Surrogate-model predictions

compound; functional; work of separation [J m⁻²]
tetragonal Ta₂Se(001) on a fcc Al(110) substrate; surrogate r2SCAN+rVV10; 0.53
cubic RbI(100) on an orthorhombic GeSe(001) substrate; surrogate r2SCAN+rVV10; 0.24